These calculated values have been blurred a little, so none is exact

Formula & Symmetry & System & Theory & Remark & Result \\
\hline
monoclinic HfO2 & - & Si_Hf-Li_i pair & approximate HSE06 & - & binding energy of the +1 complex 1.36 eV \\
rutile TiO2 & P42/mnm & missing titanium atom & approximate HSE06 & sensitive to the host's soft mode; the host may rearrange around v_Ti(0) & transition level above valence band (0/-4) 1.41 eV \\
zinc-blende GaAs & F-43m & nearest-neighbor pair of substitutional Si on the Ga sublattice and Si replacing an As atom & approximate HSE06 & - & binding energy at E_F = mid-gap 0.43 eV \\
wurtzite GaN & - & Si on Ga's site next to interstitial H & approximate HSE06 & - & energy released by the reaction Si_Ga(+1) + H_i(-1) → Si_Ga–H_i(0) 0.56 eV \\
α-Al2O3 & R-3c & substitutional Zn on the Al site as a nearest neighbour of a single Zn atom replacing Al & approximate HSE06 & - & binding energy in the neutral charge state 0.33 eV \\
silicon & - & Sb on Si's site next to interstitial C & approximate HSE06 & - & association energy for Sb_Si(+1) + C_i(0) → Sb_Si–C_i(+1) 0.43 eV \\
α-quartz SiO2 & - & Ge_Si-Li_i pair & approximate HSE06 & - & neutral complex dissociation energy 1.59 eV \\
HfZrO4 & Pc & nearest-neighbor pair of Ti replacing a Hf atom and substitutional La on the Hf sublattice, an ordered alloy & approximate HSE06 & - & association energy for La_Hf(0) + Ti_Hf(0) → La_Hf–Ti_Hf(0) 0.27 eV \\
cubic BAs & F-43m & nearest-neighbor pair of carbon substituting for arsenic and beryllium at a boron site & approximate HSE06 & - & defect-pair binding energy for Be_B(-1) + C_As(-1) + h⁺ → Be_B–C_As(-1) 0.54 eV \\
rock-salt MgO & - & F on O's site next to F on O's site & approximate HSE06 & - & binding energy (positive if they attract) (F_O(+1) + F_O(+1) + 2 e⁻ → F_O–F_O(0)) 0.64 eV \\
ZnTe & F-43m & substitutional Ca on the Zn sublattice diffusing with a Zn vacancy with charge -2, zinc-blende & approximate r2SCAN & - & long-range migration barrier (in all three dimensions) 1.8 eV \\
w-AlN & - & first-neighbour pair formed by a vacant Al site and Sc substituting for Al & approximate HSE06 & Sc_Al–v_Al can rearrange into a lower defect & (+1/0) level measured from the valence band maximum 0.78 eV \\